Estimated by a model fitted to DFT

According to ML-estimated HSE06, the N_i defect as a nearest neighbour of an interstitial Li atom in corundum (Al2O3) (remark: shallow levels aren't counted) has a ε(0/-2) above the valence band maximum of 7.89 eV.